Source of all values: a machine-learned model estimating the named method's output, not calculations or measurements. Some random noise has been added.

For SiGe (F-43m) containing one Co atom in place of a host Ge atom and interstitial S as nearest neighbours, the ML-HSE06 pair binding strength (energy by which the neutral pair lies below its separate neutral constituents) is 1.30 eV.
The short answer is that the ML-r2SCAN+rVV10 work of separation for Al(111) bonded to antifluorite-type Li2O(111) with 6.3 atoms/nm² of O in between (remark: this method failed a lab check: a work of adhesion's change between two substrates) is 0.80 J/m².
If you need the pair binding energy (energy of the isolated neutral defects minus that of the neutral pair) for vanadium at a site normally held by B with Ta at an interstitial site as its nearest neighbour in bulk hexagonal BN, ML-HSE06 gives 2.1 eV.
Entry for H at a site normally held by O with an interstitial N atom as its nearest neighbour in rock-salt MgO: ML-HSE06 binding energy (drop in energy from two distant neutral defects to one neutral pair) = 5.6 eV.
